{"compound": "crystalline Ti on amorphous SiO2", "method": "ML-DFT-r2SCAN", "remark": "a learned potential made the glass; this method failed a lab check", "gate electrode EWF [eV]": 3.70}
{"compound": "Hf₃Zn₂In₂", "space_group": "C2/m", "method": "ML-DFT-r2SCAN", "ħω_p [eV]": 3.15}